# ML estimates for possibly hypothetical materials (not simulated directly)

Ag3Ge (space group I4/mmm) | ML-PBEsol + spin-orbit coupling | intrinsic resistivity at 300 K 10.5 μΩ cm
MoNTa (space group P4/nmm) | ML-PBEsol + spin-orbit coupling | intrinsic resistivity at 300 K 11.8 μΩ cm